Task: estimate the ML-r²SCAN result for Zr2Co5GaB2 in P4/mbm.
Answer: plasma frequency 2.63 eV

Task: estimate the ML-PBE0 result for C<sub>15</sub>H<sub>14</sub>N<sub>2</sub>OSe in P-1.
Answer: formation energy -0.05 eV/atom

Task: estimate the ML-r²SCAN with hybrid band edges result for SiGe covered by a-Hf<sub>0.8</sub>Sm<sub>0.2</sub>O<sub>1.9</sub> (remark: a learned potential made the glass; this method failed a lab check; 4f levels left out).
Answer: electron barrier 2.09 eV

Task: estimate the ML-r²SCAN on a learned potential's paths result for Hf vacancy hopping in HfIn in Fm-3m (path: the easiest).
Answer: migration barrier 1.58 eV

Q: What does ML-r²SCAN+rVV10 give for orthorhombic Rb<sub>2</sub>S<sub>3</sub>(010)/ε-GaSe(0001) (remark: this method failed a lab check)?
A: The work of separation is 0.27 J/m².

Task: estimate the ML-HSE result for Tl2SnC2S6 in P-3.
Answer: predicted band gap 1.52 eV

Task: estimate the ML-r²SCAN+U result for Mg<sub>2</sub>BiZrO<sub>6</sub> in Pm.
Answer: bulk modulus 136 GPa

Task: estimate the ML-r²SCAN+rVV10 result for cubic Ti<sub>2</sub>C(111)/B2 NdCd(111) (remark: this method failed a lab check).
Answer: work of separation 3.07 J/m²

Task: estimate the ML-r²SCAN result for the (0001) surface of MnSn in P63/mmc.
Answer: adsorption energy of H by r2SCAN -0.59 eV

Task: estimate the ML-HSE06+SOC result for the Zn<sub>0.6875</sub>Cd<sub>0.3125</sub>Se/In<sub>0.5625</sub>Al<sub>0.0625</sub>Ga<sub>0.375</sub>As interface on a (110) Ge substrate (remark: this method failed a lab check).
Answer: hole barrier from the first layer into the second -0.99 eV

Q: What does ML-HSE06+SOC give for the In<sub>0.8125</sub>Al<sub>0.1875</sub>As/InAs interface on a (001) InP substrate (remark: this method failed a lab check)?
A: The electron barrier from the first layer into the second is -0.27 eV.

Task: estimate the ML-r²SCAN+U result for a C<sub>7</sub>H<sub>10</sub>AgClN<sub>2</sub>O<sub>4</sub>(011) slab in P-1 (from the bulk band edges).
Answer: ionization potential 5.77 eV